These notes report only estimates from a machine-learned model of what the named methods would give, not calculations or measurements. Some random noise has been added.

The table lists the estimated HSE06 binding energy (positive if they attract) (between neutral defects) for H$_\text{i}$-V$_\text{Ca}$ in fluorite CaF$_2$ as 6.8 eV.
For an interface holding 10.3 Cl atoms per square nanometre between Tl(0001) and scheelite-type BaWO4(001) (remark: this method failed a lab check: a work of adhesion's change between two substrates), we find the estimated r²SCAN+rVV10 work of separation (relaxed, with the impurity staying on whichever surface gives the lower energy) to be about 0.32 J m-2.
For a complex of one vacancy and one In and three S on adjoining lattice sites in diamond cubic Si, estimated HSE06 gives the total binding energy (neutral cluster relative to all its separate neutral parts, positive if bound) as 9.1 eV.
The segregation energy (final minus initial energy as the dopant leaves the semiconductor interior for the best interface site) that estimated r2SCAN assigns to the NbGe2 (CrSi2 type)/Si(100) heterointerface hosting the Ti interstitial (remark: an idealized interface) is -1.8 eV.
The pair binding energy for neutral pair from neutral constituents (energy cost of separating the pair) that estimated HSE06 assigns to an interstitial iron atom next to an interstitial sodium atom (Fe_{i}–Na_{i}) in silicon-I is about 0.8 eV.
Using estimated HSE06, we find that the binding energy (positive if they attract) (between neutral defects) for interstitial Co adjacent to a substitutional W impurity at the Ge site in zinc-blende SiGe (long-range-ordered alloy) is 1.66 eV.
Our estimated r2SCAN estimate of the film-substrate work of separation (including relaxation, with the impurity remaining on the surface where it is more stable) for Ir(111) on fluorite-type SrF2(110) with 4.3 B atoms per square nanometre between them (remark: not checked against measurements) is about 1.01 J m-2.
The table lists the estimated r2SCAN relaxed interfacial work of separation for an interface holding 4.3 atoms of S per square nanometre between RuAl(110) and rhombohedral MoB2-type MoB2(10-14) (remark: not checked against measurements) as 1.13 J m-2.
Within estimated r2SCAN, the interface segregation energy (referenced to the dopant inside the semiconductor, negative if the best interface site attracts it) for the Zr_i defect at the SiGe(100) face beneath a layer of Yb3Ge5 (remark: an idealized interface) comes to -1.81 eV.
Question: For the Al/SiGe(110) heterointerface hosting the Al-on-Si substitution (remark: an idealized interface), what is the segregation energy (dopant energy at the best interface site minus that inside the semiconductor) in estimated r2SCAN? Answer: -0.31 eV.
For a system consisting of the SiO2/SiGe3(001) heterointerface hosting a substitutional Sb atom (remark: an idealized interface; a learned potential made the glass), the estimated r2SCAN interface segregation energy is -0.67 eV.
Density functional theory with estimated r²SCAN+rVV10 puts the work of separation (relaxed separated slabs minus the joined interface, per unit area, with the impurity on its preferred side) for the Ag(111)/Sr-terminated orthorhombic perovskite-type SrHfO3(010) junction incorporating 0.29 ML of C (remark: this method failed a lab check: a work of adhesion's change between two substrates) at 1.3 J m-2.
For an extra Hf atom between lattice sites at the boundary between Si(111) and a film of ZrCu5 (relaxed from COD 1524372) (remark: an idealized interface), estimated r2SCAN gives the minimum segregation energy (interface minus semiconductor interior, at the most favourable site) as -1.7 eV.
For Hf(0001) deposited over an amount of H equivalent to 0.44 ML on HfO2(111) (baddeleyite type) (remark: not checked against measurements), the relaxed film-substrate work of separation expected from estimated r2SCAN is 1.26 J m-2.
Result for Ca on Zr's site next to Mg on Zr's site in HfZrO4 (Pc, an ordered alloy), estimated HSE06 level, pairing energy (neutral pair from neutral constituents, energy cost of separating the pair): -0.7 eV.
For reference, the estimated HSE06 binding energy (positive if they attract) (between neutral defects) for the Co_{Si}-S_{Si} associate in zinc-blende Si0.5Ge0.5 (ordered alloy) is about 2.07 eV.
